These calculated values have been blurred a little, so none is exact

m-hafnium oxide, missing O atom complexed with Hf-site W
functional: approximate HSE06
charge-state transition level (+2/+1) referenced to the VBM: 3.01 eV